Machine-learning estimates for known or invented materials:

| crystal | symmetry | system | theory | result |
|---|---|---|---|---|
| tetragonal K2 Nb3 O10 Sr2 | I4/mmm | (001) facet | ML-r²SCAN | workfunction 1.77 eV |
| monoclinic B8 Ir4 Nb3 V5 | Pm | - | ML-PBEsol | shear modulus 168 GPa |
| rhombohedral Fe7 Mo2 Ti4 | R-3m | (01-18) facet | ML-r²SCAN | workfunction 4.01 eV |
| tetragonal Bi6 Ca3 Rh2 Se1 | I-42m | - | ML-r2SCAN+rVV10 | ΔEf -0.62 eV atom⁻¹ |